## Al2Cd2Te3O2 (#30)
ML-r2SCAN+rVV10 results
hole effective mass mp*: 0.5 m_e

## K2SiSe2S5 (P-1)
ML-r2SCAN+rVV10 results
hole effective mass mp*: 3.1 m_e

## Sm10S19 (#86)
ML-r2SCAN results
hole effective mass mp*: 1.5 m_e

## MgTi(MoO4)3 (#161)
ML-r2SCAN results
hole effective mass mp*: 8 m_e

## AgMnFeO4 (#10)
ML-r2SCAN+U+rVV10 results
hole effective mass mp*: 1.7 m_e

## Sr3CdO4 (I-43m)
ML-r2SCAN, averaged at 300 K, over all directions results
direction-averaged hole mass: 1.9 m_e

## K2CdPbS4 (#70)
ML-r2SCAN+rVV10 results
hole effective mass mp*: 1.6 m_e

## KScSnBr6 (#149)
ML-r2SCAN+rVV10 results
hole effective mass mp*: 5 m_e

## Ag6CdI6Cl2 (Fm-3m)
ML-r2SCAN+rVV10 results
hole effective mass mp*: 0.8 m_e

## BaNbSb2F17 (P4/mbm)
ML-r2SCAN+rVV10 results
hole effective mass mp*: 14 m_e

## C14H6K2O18Tb2 (#35)
ML-r2SCAN+rVV10 results
hole effective mass mp*: 6 m_e

## LaPtNbO6 (P21/m)
ML-r2SCAN results
hole effective mass mp*: 2.9 m_e